Output of a DFT surrogate for known or invented materials:

According to ML-DFT (r2SCAN), the (112) surface of CuPt3 in I4/mmm has a r²SCAN adsorption energy of F of 0.35 eV.
At the ML-RPBE level, the (410) surface of ScCo₄Si₂ in Pnma, no. 62 shows a *CO adsorption energy ΔE from RPBE of -2.08 eV.
According to an ML model of the study of adsorption in HSE06+D4 (starting from r²SCAN's structures), the (20-21) surface of Y3Mg3Rh2Zn in P-62m has an E_ads of CO (HSE06+D4) of -2.04 eV.
According to ML-DFT (r2SCAN), the (110) surface of CeNi2Cu2Al in Cmmm has a r2SCAN E_ad(CH₃) of -0.05 eV.